compound, symmetry, system, method, result
Tc3FeAl8, P4/mmm, (102) surface, an ML model of the study of adsorption in HSE06 (starting from r2SCAN's structures), adsorption energy E_ads of H at the HSE06 level -0.72 eV
tetragonal YFe4Ir2, "P42/mnm, tetragonal", -, ML-r2SCAN, modulus of elasticity in shear 50 GPa
tetragonal SrAgSeF, "P4/nmm, tetragonal", -, ML-HSE06, estimated band gap Eg 2.04 eV
monoclinic MoSeCl3, "C2/c, monoclinic", -, ML-r2SCAN+U+rVV10, electron effective mass m* 4.5 m0